Surrogate-model predictions

Crystal  Space group  System  Functional  Remark  Result
silicon  -  Ta_Si-Zn_Si pair  surrogate HSE06  shallow levels aren't counted  transition level for 0/-1 relative to the VBM 0.35 eV
wurtzite AlN  -  interstitial Li atom immediately neighbouring the Cd-on-Al substitution  estimated HSE06  shallow levels aren't counted  +1/0 ionization level above the VBM 0.37 eV
2H-WS2  -  extra Ni atom between lattice sites adjacent to the Sn-on-W substitution  estimated HSE06  shallow levels aren't counted  thermodynamic 0/-1 level above the valence band 0.21 eV
monoclinic HfO2  P21/c  F on O's site next to interstitial Li  surrogate HSE06  shallow levels aren't counted  location of ε(+2/0) above the valence band edge 5.02 eV
cubic GaAs  -  Ag_Ga-C_As pair  ML-HSE06  shallow levels aren't counted  transition level above valence band (0/-1) 0.02 eV
quartz-type GeO2  -  first-neighbour pair formed by a single Li atom replacing Ge and La substituting for Ge  ML-estimated HSE06  shallow levels aren't counted  0/-1 thermodynamic level (from VBM) 2.21 eV
fluorite CaF2  -  C atom occupying a F site next to an extra, interstitial O atom  surrogate HSE06  shallow levels aren't counted  -3/-4 level relative to the VBM 7.53 eV
α-Al2O3  -  Li occupying one Al site directly beside Cl substituting for O  ML-estimated HSE06  shallow levels aren't counted  thermodynamic +2/+1 level above the valence band 0.52 eV
monoclinic ZrO2  P21/c  W-on-Zr substitution and Nb on the Zr sublattice on neighbouring sites  ML-estimated HSE06  shallow levels aren't counted  thermodynamic -1/-2 level above the valence band 4.97 eV
B1 MgO  -  Cu interstitial directly beside an empty O lattice site  ML-predicted HSE06  shallow levels aren't counted  0/-1 charge-state transition energy above the VBM 6.06 eV
h-BN  P63/mmc  one Co atom in an interstitial position as a nearest neighbour of Mn at an interstitial site  ML-estimated HSE06  shallow levels aren't counted  +3/+2 ionization level above the VBM 1.07 eV
hexagonal La2O3  -  nearest-neighbor pair of interstitial potassium and a chlorine atom at an interstitial site  estimated HSE06  shallow levels aren't counted  thermodynamic 0/-2 level above the valence band 5.23 eV
β-Ga2O3  -  Ti at a site normally held by Ga next to Fe occupying one Ga site  ML-HSE06  shallow levels aren't counted  transition level above valence band (+2/+1) 0.35 eV
CuAu-type InGaAs2  -  Y on Ga's site next to a vacancy of Ga, an ordered alloy  ML-estimated HSE06  shallow levels aren't counted  E(-2/-3) − E_VBM 0.61 eV
wurtzite GaN  P63mc  Ge on Ga's site next to interstitial Be  estimated HSE06  shallow levels aren't counted  ε(+3/+1) above the valence band maximum 2.68 eV
4H-SiC  P63mc  N interstitial with Na at an interstitial site as its nearest neighbour  ML-HSE06  shallow levels aren't counted  transition level above valence band (+2/+1) 0.45 eV
β-Si3N4  -  H interstitial beside Zr in place of one Si atom  estimated HSE06  shallow levels aren't counted  -1/-2 thermodynamic level (from VBM) 5.16 eV
alpha-quartz SiO2  P3221  C on O's site next to interstitial Li  ML-estimated HSE06  shallow levels aren't counted  0/-1 thermodynamic level (from VBM) 4.35 eV
cubic In2O3  -  Ag_In-Si_In pair  ML-HSE06  shallow levels aren't counted  thermodynamic +1/0 level above the valence band 0.97 eV
HfSiO4  I41/amd  Sn on Hf's site next to W on Hf's site  estimated HSE06  shallow levels aren't counted  position of the -2/-3 level above the VBM 6.18 eV
Ge-I  -  V_Ge vacancy next to a K_i interstitial  ML-estimated HSE06  shallow levels aren't counted  -2/-3 level relative to the VBM 0.5 eV
HfZrO4  Pc  W on Hf's site next to a vacancy of Hf, an ordered alloy  ML-estimated HSE06  shallow levels aren't counted  ε(+1/-2) − E_V 1.53 eV
rutile TiO2  -  Mg-on-Ti substitution and the Nb_Ti substitutional defect side by side  surrogate HSE06  shallow levels aren't counted  thermodynamic charge transition level (-1/-2) from the valence band 3.23 eV
cubic diamond (C)  -  Bi on C's site next to interstitial Cl  ML-predicted HSE06  shallow levels aren't counted  transition level above valence band (-1/-2) 5.1 eV
sinoite (Si2N2O)  -  S in place of one N atom paired with a Li_i interstitial  ML-HSE06  shallow levels aren't counted  0/-2 charge-state transition energy above the VBM 6.12 eV
2H-MoS2  P63/mmc  substitutional Mo on the S site immediately neighbouring a vacancy left by a missing Mo atom  ML-estimated HSE06  shallow levels aren't counted  0/-1 level relative to the VBM 0.73 eV
zinc-blende ZnS  -  complex of substitutional Ge on the Zn sublattice and an Y atom occupying a Zn site  surrogate HSE06  shallow levels aren't counted  transition level for +1/-1 relative to the VBM 3.15 eV
tetragonal SrTiO3  -  1NN complex of substitutional Be on the Ti site with B substituting for Sr  ML-predicted HSE06  shallow levels aren't counted  thermodynamic charge transition level (+2/+1) from the valence band 0.42 eV
InGaZnO4  P2/m  single O interstitial in the first coordination shell of one Al atom in place of a host In atom, an ordered alloy  ML-predicted HSE06  shallow levels aren't counted  transition level above valence band (+1/0) 0.89 eV
zinc-blende SiGe  -  interstitial Cu next to interstitial Cu, an ordered alloy  estimated HSE06  shallow levels aren't counted  +2/0 thermodynamic level (from VBM) 0.51 eV
wurtzite BeO  -  Si on Be's site next to Sr on Be's site  estimated HSE06  shallow levels aren't counted  +2/0 thermodynamic level (from VBM) 6.24 eV
wurtzite ZnO  -  nearest-neighbour configuration of a single As atom replacing Zn and Ag at a site normally held by Zn  ML-estimated HSE06  shallow levels aren't counted  position of the +2/+1 level above the VBM 1.66 eV